* Sc₆Ag₅Zn [Fd-3m]: ML-DFT (r2SCAN) modulus of rigidity (G) 34.6 GPa
* NbInFe₂Pd₆ [P-62m]: ML-DFT (r2SCAN) room-temperature resistivity 33.9 μΩ·cm
* tetragonal MnF₂(100) covered by 3C-Ag(100): ML-r2SCAN+rVV10 with HSE06 band edges (remark: this method failed a lab check) n-type SBH 2.16 eV
* (111) Ca₂Be₃Ge₅N₁₀ surface [Pc]: ML-DFT (r2SCAN) surface energy γ 1.69 J/m2
* Tl₂YGaTe₄ [P4/nbm], temperature: 300: ML-r2SCAN+rVV10 average lattice thermal conductivity κL at 300 K without isotope scattering (Boltzmann transport equation, r2SCAN) 0.54 W/mK
* La₂Ta₁₂O₃₃ [Cmmm]: ML-r2SCAN, quasi-harmonic to first order direction-averaged linear expansion coefficient αL(300 K) computed with the r2SCAN functional 3.5 ppm/°C
* (10-11) LaLuAl₂O₆ surface [R32]: ML-DFT (r2SCAN) VBM depth below vacuum 6.25 eV
* Mg8Zr4S3 [C2/m]: ML-DFT (r2SCAN) room-temperature resistivity 44.6 μΩ·cm
* Mg₂Ag₃NbO₆ [C2/m]: ML-hybrid DFT (HSE06) formation energy per atom -1.83 eV atom⁻¹
* Co2AuRh3 [Cmmm], (010) surface: ML-DFT (r2SCAN) work function φ 4.88 eV
* C2/m Nb2Se(001) on Pm-3n V3Ge(110), fit 3: ML-r2SCAN+rVV10 (remark: this method failed a lab check) separation work 2.98 J/m2
* hexagonal InGaO₃(0001) covered by rhombohedral Ni₃S₂(10-11): ML-r2SCAN+rVV10 with HSE06 band edges (remark: this method failed a lab check) n-type SBH -0.02 eV